Estimates for ideal, clean interfaces

Task: estimate the ML-predicted r2SCAN+rVV10 result for a film of Pa3̄ ZnSe₂ (100) on I4/mmm Rb₂CaH₄ (001).
Answer: interfacial work of separation 0.3 J m⁻²

Task: estimate the ML-predicted r2SCAN+rVV10 result for a film of P6₃22 Ni₃N (0001) on Fm3̄m Ag (100).
Answer: interfacial work of separation 2.95 J m⁻²

Task: estimate the ML-predicted r2SCAN+rVV10 result for Im-3m Cr(100) on Pm-3n Mo3Ge(111).
Answer: interfacial work of separation 4.06 J m⁻²

Task: estimate the ML-predicted r2SCAN+rVV10 result for a film of Fm3̄m Au (110) on P4₂/mnm GeO₂ (110) (remark: this method failed a lab check: work of separation).
Answer: interfacial work of separation 0.94 J m⁻²

Task: estimate the ML-predicted r2SCAN+rVV10 result for a film of Pnma CuSbS₂ (001) on Cmcm SnSe (010).
Answer: interfacial work of separation 0.45 J m⁻²

Task: estimate the ML-predicted r2SCAN+rVV10 result for a film of Pm3̄m ScPt₃ (110) on Fm3̄m PtIn₂ (110).
Answer: interfacial work of separation 3.17 J m⁻²

Task: estimate the ML-predicted r2SCAN+rVV10 result for a film of P3₁21 GaPO₄ (0001) on Pnnm CaBr₂ (110).
Answer: interfacial work of separation 0.7 J m⁻²

Task: estimate the ML-predicted r2SCAN+rVV10 result for a film of R3̄m NaYS₂ (0001) on P6₃mc CdS (0001)A.
Answer: interfacial work of separation 0.74 J m⁻²

Task: estimate the ML-predicted r2SCAN+rVV10 result for a film of P6₃/mmc Cd (101̄0) on P3̄m1 SrZn₂P₂ (101̄1) (remark: this method failed a lab check: work of separation).
Answer: interfacial work of separation 0.69 J m⁻²

Q: What does ML-predicted r2SCAN+rVV10 give for a film of P4/nmm CaHBr (001) on Pnma BaCO₃ (101)?
A: The interfacial work of separation is 0.21 J m⁻².

Task: estimate the ML-predicted r2SCAN+rVV10 result for a film of Fm3̄m VH₂ (110) on P6₃/mmc Zr₂InN (0001).
Answer: interfacial work of separation 3.67 J m⁻²

Q: What does ML-predicted r2SCAN+rVV10 give for a Hf (0001)/Nb-terminated NbB₂ (0001) (aluminium diboride type) stack (remark: this method has passed no lab check, and failed one on pairs that react)?
A: The interfacial work of separation is 4.67 J m⁻².

Task: estimate the ML-predicted r2SCAN+rVV10 result for a film of P4/mbm Mo₃B₂ (100) on P4₃2₁2 Y₂Ge₂O₇ (001) (remark: this method failed a lab check: work of separation).
Answer: interfacial work of separation 1.62 J m⁻²

Task: estimate the ML-predicted r2SCAN+rVV10 result for a film of Fm3̄m Ag (111) on P3̄c1 Mg₄Nb₂O₉ (0001) (remark: this method failed a lab check: work of separation).
Answer: interfacial work of separation 0.8 J m⁻²

Q: What does ML-predicted r2SCAN+rVV10 give for a film of Pm3̄m TmIn₃ (111) on Pm3̄n Cr₃Si (110)?
A: The interfacial work of separation is 3.26 J m⁻².

Task: estimate the ML-predicted r2SCAN+rVV10 result for a film of Fm3̄m CaTe (100) on Fm3̄m RbBr (100).
Answer: interfacial work of separation 0.2 J m⁻²

Q: What does ML-predicted r2SCAN+rVV10 give for P63/mmc Tm(0001) on Imma BaAg2(121)?
A: The interfacial work of separation is 1.8 J m⁻².

Q: What does ML-predicted r2SCAN+rVV10 give for Fd-3m Ti2C(111) on P63/mmc CaIn2P2(0001) (remark: this method failed a lab check: work of separation)?
A: The interfacial work of separation is 3.04 J m⁻².

Q: What does ML-predicted r2SCAN+rVV10 give for a film of P4₂/mnm TaO₂ (100) on Pm3̄m HoTl (100)?
A: The interfacial work of separation is 2.44 J m⁻².

Task: estimate the ML-predicted r2SCAN+rVV10 result for a film of P6/mmm YCo₅ (0001) on R3̄c Ti₂O₃ (011̄2).
Answer: interfacial work of separation 2.38 J m⁻²

Task: estimate the ML-predicted r2SCAN+rVV10 result for Fm-3m YB12(110) on P6/mmm YB2(10-11).
Answer: interfacial work of separation 3.65 J m⁻²

Q: What does ML-predicted r2SCAN+rVV10 give for Fm-3m Co2MnGa(100) on P-3m1 Ag2F(10-10)?
A: The interfacial work of separation is 2.58 J m⁻².

Task: estimate the ML-predicted r2SCAN+rVV10 result for R-3m B(01-12) on Fm-3m HoN(100).
Answer: interfacial work of separation 3.35 J m⁻²

Q: What does ML-predicted r2SCAN+rVV10 give for P21/m ZrS3(001) on R-3 ZnSnF6(01-12)?
A: The interfacial work of separation is 0.18 J m⁻².